ML estimates for real and hypothetical materials (not simulated directly)

When a film of Pmmm KAuO2 (010) on F-43m GaSb (100) is calculated with ML-r²SCAN+rVV10 with HSE06 band edges, the barrier height for holes going from the film to the substrate is -1.3 eV.

When the Cu2Sb/InGaAs2 (110) metal-semiconductor junction is calculated with ML-DFT (r2SCAN), the interface energy per unit area is 0.6 J/m².

We ran ML-HSE06+D3 on KYMg4Se6 in P-3m1 and found that its optical dielectric constant is 4.7.

When KTl2AlF6 in Fm-3m is calculated with ML-hybrid DFT (HSE06), the estimated E_g is 5.8 eV.

When amorphous Al77N13Si10 oxide is calculated with ML-DFT (r2SCAN) (remark: a learned potential made the glass), the static relative permittivity ε_r is 8.

We ran ML-PBEsol+SOC on Mg10ScAg9 in P4/nmm and found that its resistivity ρ at 300 K is 11 μΩ·cm.

We ran ML-DFT-PBEsol on Zn2VNb6Ge in Pmma and found that its heat of formation is -0.1 eV atom⁻¹.

When Al2BiF7 in Cc is calculated with ML-r²SCAN+U, the G is 35 GPa.

We ran an ML model of a learned potential on glassy Ge10Te48Se42 and found that its density is 5.0 g/cc.

We ran ML-DFT (r2SCAN) on Al3Ta3N8 in P4332 and found that its electronic contribution to the dielectric constant from r2SCAN is 8.

When Na10Li2NpRe2O15 in P21/c is calculated with ML-G0W0 with spin-orbit coupling, the estimated E_g is 2.3 eV.

When Y8CTe3S3 in R-3m is calculated with ML-DFT-PBEsol, the incompressibility is 76 GPa.

When Bi2BrF5 in Immm is calculated with ML-r²SCAN+rVV10, the heat of formation is -2.3 eV atom⁻¹.

When monolayer ZrSe2 on NbS2 is calculated with ML-r²SCAN+rVV10, the rigid work of separation is 0.3 J/m².

When a-SiO2/(Cs,Lu)O_x/a-HfO2 (Cs:Lu = 75:25 in the interlayer) is calculated with ML-DFT (r2SCAN) (remark: a learned potential made the glass; this method failed a lab check; the HfO2 is largely crystalline), the ΔV_T is -1.74 V.

When Sb3As3C4N4 in R-3m is calculated with ML-r²SCAN+rVV10, the incompressibility is 23 GPa.